Estimates for ideal, clean interfaces

At the ML-r2SCAN+rVV10 level, Tb(0001) [P6_3/mmc] on a V3S(110) [I-42m] substrate shows a work of separation of 2.98 J/m².

At the ML-r2SCAN+rVV10 level, Ti2AlC(0001) [P6_3/mmc] on a HfGeTe4(010) [Cmc2_1] substrate (remark: this method failed a lab check: work of separation) shows a work of separation of 2.72 J/m².

At the ML-r2SCAN+rVV10 level, RuO2(100) [P4_2/mnm] on a Li(110) [Im-3m] substrate shows a work of separation of 3.51 J/m².

According to ML-r2SCAN+rVV10, F-43m TiCoSb(110) on R-3 Ba2BiSbO6(11-20) has a work of separation of 2.12 J/m².